Approximate values: calculated results with some random noise added.

With exchange and correlation described by approximate HSE06+SOC, the E$_{v}$(first layer) - E$_{v}$(second layer) for the Ge$_{0.59375}$Si$_{0.40625}$/Si interface on a (001) Si$_{0.75}$Ge$_{0.25}$ substrate is about 0.44 eV.
With exchange and correlation described by approximate HSE06+SOC, the E$_{v}$(first layer) - E$_{v}$(second layer) for GaAs0.625P0.125Sb0.25/Al0.125Ga0.875As0.9375Sb0.0625 on In0.0625Ga0.9375As(001) is about 0.3 eV.
According to approximate HSE06+SOC, the E$_{v}$(first layer) - E$_{v}$(second layer) for the Al$_{0.8125}$In$_{0.1875}$Sb/InAs interface on a (001) InAs$_{0.75}$Sb$_{0.25}$ substrate equals about 0.14 eV.
Density functional theory with approximate HSE06+SOC puts the E$_{v}$(first layer) - E$_{v}$(second layer) for the Ge$_{0.625}$Si$_{0.375}$/Ge$_{0.03125}$Si$_{0.96875}$ interface on a (001) Si substrate at 0.7 eV.
Result for the Ga$_{0.5}$Al$_{0.5}$Sb/Ga$_{0.875}$In$_{0.125}$Sb interface on a (001) Al$_{0.5}$Ga$_{0.5}$Sb substrate, approximate HSE06+SOC level, E$_{v}$(first layer) - E$_{v}$(second layer): -0.47 eV.
Next is the Ge$_{0.5}$Si$_{0.5}$/Ge$_{0.375}$Si$_{0.625}$ interface on a (001) Si substrate, where approximate HSE06+SOC puts the E$_{v}$(first layer) - E$_{v}$(second layer) at 0.26 eV.
We consider the LaScO$_{3}$/PbHfO$_{3}$ interface on a (001) BiLuO$_{3}$ substrate, for which the approximate dielectric-dependent hybrid+SOC E$_{v}$(first layer) - E$_{v}$(second layer) is -0.9 eV.
Within approximate HSE06+SOC, the E$_{v}$(first layer) - E$_{v}$(second layer) for GaAs0.75P0.25/In0.125Ga0.875As on GaAs(001) comes to about -0.1 eV.
This section concerns the β-Ga$_{1.5}$Al$_{0.5}$O$_{3}$/β-AlGaO$_{3}$ interface on a ($\bar{2}$01) β-Ga$_{2}$O$_{3}$ substrate (remark: this method failed a lab check: barrier for holes), whose E$_{v}$(first layer) - E$_{v}$(second layer) in approximate dielectric-dependent hybrid+SOC is 0.2 eV.
We consider AlAs0.375P0.625/AlAs0.9375P0.0625 on GaAs0.375P0.625(001), for which the approximate HSE06+SOC E$_{v}$(first layer) - E$_{v}$(second layer) is -0.29 eV.
Entry for the Al$_{0.8125}$Ga$_{0.1875}$As$_{0.75}$Sb$_{0.25}$/Al$_{0.6875}$Ga$_{0.3125}$As$_{0.625}$Sb$_{0.375}$ interface on a (001) InP substrate: approximate HSE06+SOC E$_{v}$(first layer) - E$_{v}$(second layer) = about -0.3 eV.
The approximate HSE06+SOC number for the E$_{v}$(first layer) - E$_{v}$(second layer) of the Al$_{0.8125}$In$_{0.1875}$N/In$_{0.0625}$Al$_{0.5}$Ga$_{0.4375}$N interface on a (0001) GaN substrate (remark: this method failed a lab check: barrier for holes) is 0.16 eV.
In this work, the E$_{v}$(first layer) - E$_{v}$(second layer) for the Al$_{0.375}$Ga$_{0.625}$As$_{0.875}$Sb$_{0.125}$/Ga$_{0.8125}$Al$_{0.1875}$As interface on a (001) GaAs substrate at the approximate HSE06+SOC level is about 0.3 eV.
At the approximate dielectric-dependent hybrid+SOC level, the E$_{v}$(first layer) - E$_{v}$(second layer) for β-Al1.25In0.25Ga0.5O3/β-AlGaO3 on β-AlGaO3(−201) (remark: this method failed a lab check: barrier for holes) is 0.2 eV.
This section concerns the YLu$_{0.5}$Al$_{0.5}$O$_{3}$/KTaO$_{3}$ interface on a (001) PbTiO$_{3}$ substrate, whose E$_{v}$(first layer) - E$_{v}$(second layer) in approximate dielectric-dependent hybrid+SOC is 0.3 eV.
This section concerns the Mg$_{0.1875}$Cd$_{0.8125}$Se/CdTe$_{0.375}$S$_{0.625}$ interface on a (001) GaSb substrate, whose E$_{v}$(first layer) - E$_{v}$(second layer) in approximate HSE06+SOC is -0.44 eV.
